A fitted model's guesses for materials that may not exist.

ML-DFT-r2SCAN run on tetragonal AuBe₁₂ (I4/mmm, tetragonal) finished: worst-axis resistivity scaling figure of merit ρ_0 × λ = 21 ×10⁻¹⁶ Ω m²
ML-r²SCAN+rVV10 run on B2 SmRh(111) with an orthorhombic Cu₂SnTe₃(010) overlayer finished: contact potential = 0.9 eV